These calculated values have been blurred a little, so none is exact

Li on Ga's site next to N on O's site in β-Ga2O3 (C2/m) was studied in approximate HSE06, where its E_bind (Li_Ga^0 + N_O^2+ → (Li_Ga-N_O)^2+, positive means attraction) equals 3.5 eV.
A substitutional aluminum impurity at the boron site neighboring a substitutional carbon impurity at the boron site in hexagonal BN was studied in approximate HSE06 (remark: some electrons of Al_B–C_B(-2) may be the host's own; the host may rearrange around Al_B–C_B(-2); some electrons of Al_B(-2) may be the host's own), where its E_bind (Al_B^2- + C_B^0 → (Al_B-C_B)^2-, positive means attraction) equals 0.35 eV.